Estimates for ideal, clean interfaces

ML-r²SCAN+rVV10 run on P4/mmm NbIr(101) on Cmcm ZrSi2(010) finished: work of separation = 4.55 J/m2
ML-r²SCAN+rVV10 run on Sr2Ta2O7(010) (Cmcm) deposited on MgSiAs2(101) (I-42d) finished: work of separation = 0.73 J/m2